Estimates for ideal, clean interfaces

Formula & Method & Remark & Result \\
\hline
RuAl(110) deposited on TaC(110) & estimated r²SCAN+rVV10 & this method has passed no lab check, and failed one on pairs that react & ideal work of separation (W$_{sep}$) 4.53 J m-2 \\
hexagonal VP(10$\bar{1}$0)/hexagonal GaS(0001) junction & estimated r²SCAN+rVV10 & this method failed a lab check: work of separation & separation work 0.24 J m-2 \\
L12-ordered CuAu$_3$(110)/orthorhombic Pb$_3$O$_4$(100) junction & estimated r²SCAN+rVV10 & this method failed a lab check: work of separation & separation work 1.12 J m-2 \\
CsCl-type VTc(111)/rhombohedral KErTe$_2$(0001) junction & estimated r²SCAN+rVV10 & this method failed a lab check: work of separation & separation work 0.7 J m-2 \\
Pnma Pt2Ge3(100) on Fm-3m Co2FeGa(111) & estimated r²SCAN+rVV10 & - & separation work 4.17 J m-2 \\
cubic InP(111)B on top of orthorhombic Ag2BaSnSe4(010) & estimated r²SCAN+rVV10 & - & separation work 0.8 J m-2 \\
Ca(001) deposited on NiSi(111) & estimated r²SCAN+rVV10 & this method has passed no lab check, and failed one on pairs that react & ideal work of separation (W$_{sep}$) 2.35 J m-2 \\
Ir(111) deposited on LiTaO$_3$(11$\bar{2}$0) & estimated r²SCAN+rVV10 & this method failed a lab check: a work of adhesion's change between two substrates & ideal work of separation (W$_{sep}$) 1.37 J m-2 \\
α-Li$_2$O(111)/monoclinic Ba$_2$ZnO$_3$(010) junction & estimated r²SCAN+rVV10 & - & separation work 0.53 J m-2 \\
α-BaCu$_2$Se$_2$(001)/rhombohedral ZnPdF$_6$(0001) junction & estimated r²SCAN+rVV10 & - & separation work 2.49 J m-2 \\
cubic YZn(110)/cubic Laves phase YNi$_2$(111) junction & estimated r²SCAN+rVV10 & - & separation work 2.65 J m-2 \\
Pm-3m YPt3(110) on P4/nmm LaCuOS(001) & estimated r²SCAN+rVV10 & this method failed a lab check: work of separation & separation work 2.57 J m-2 \\
cubic ZrIr$_3$(111)/hexagonal La(0001) junction & estimated r²SCAN+rVV10 & - & separation work 3.65 J m-2 \\
Ag(111) deposited on MgGa$_2$O$_4$(001) & estimated r²SCAN+rVV10 & this method failed a lab check: a work of adhesion's change between two substrates & ideal work of separation (W$_{sep}$) 0.64 J m-2 \\
TiN(001) deposited on NaCl(110) & estimated r²SCAN+rVV10 & this method failed a lab check: a work of adhesion's change between two substrates & ideal work of separation (W$_{sep}$) 0.43 J m-2 \\
monoclinic PbTi$_3$O$_7$(101)/cubic PbSe(111) junction & estimated r²SCAN+rVV10 & - & separation work 0.4 J m-2 \\
double perovskite Ca$_3$WO$_6$(001)/orthorhombic SrHfO$_3$(010) junction & estimated r²SCAN+rVV10 & - & separation work 2.91 J m-2 \\
Ta(110) deposited on C-terminated WC(0001) & estimated r²SCAN+rVV10 & this method has passed no lab check, and failed one on pairs that react & ideal work of separation (W$_{sep}$) 8.33 J m-2 \\
rutile-type RuO$_2$(110)/cubic YP(100) junction & estimated r²SCAN+rVV10 & - & separation work 1.79 J m-2 \\
orthorhombic Bi$_2$TeO$_6$(010)/cubic ZnS(100) junction & estimated r²SCAN+rVV10 & - & separation work 1.64 J m-2 \\
Pbam Bi2Al4O9(010) on Pa-3 SrN2O6(110) & estimated r²SCAN+rVV10 & - & separation work 0.3 J m-2 \\
rutile-type RuO$_2$(100)/tetragonal MgH$_2$(110) junction & estimated r²SCAN+rVV10 & this method failed a lab check: work of separation & separation work 2.27 J m-2 \\
cubic ThN(100)/CsCl-type YAg(111) junction & estimated r²SCAN+rVV10 & - & separation work 1.88 J m-2 \\
rhombohedral NaInSe$_2$(10$\bar{1}$4)/orthorhombic P$_2$O$_5$(100) junction & estimated r²SCAN+rVV10 & - & separation work 0.25 J m-2 \\
tetragonal Ni$_3$P(100)/tetragonal Ta$_2$Ni(211) junction & estimated r²SCAN+rVV10 & - & separation work 5.18 J m-2 \\
cubic FeCo(110)/chalcopyrite CuBS$_2$(101) junction & estimated r²SCAN+rVV10 & this method failed a lab check: work of separation & separation work 2.07 J m-2 \\
hexagonal BaAg$_5$(0001)/hexagonal Cr$_2$AlC(0001) junction & estimated r²SCAN+rVV10 & - & separation work 3 J m-2 \\
tetragonal Y$_2$BiO$_2$(001)/tetragonal Ba$_4$Sb$_2$O(001) junction & estimated r²SCAN+rVV10 & this method failed a lab check: work of separation & separation work 0.94 J m-2 \\
rhombohedral Y$_2$C(0001)/zircon-type YVO$_4$(100) junction & estimated r²SCAN+rVV10 & this method failed a lab check: work of separation & separation work 2.08 J m-2 \\
R-3m PdCoO2(01-12) on P-3m1 HfS2(0001) & estimated r²SCAN+rVV10 & this method failed a lab check: work of separation & separation work 0.61 J m-2 \\
Be(0001) deposited on bixbyite-structured In$_2$O$_3$(110) & estimated r²SCAN+rVV10 & this method failed a lab check: a work of adhesion's change between two substrates & ideal work of separation (W$_{sep}$) 2.56 J m-2 \\
hexagonal NiAs(10$\bar{1}$0)/tetragonal InBi(001) junction & estimated r²SCAN+rVV10 & - & separation work 0.75 J m-2 \\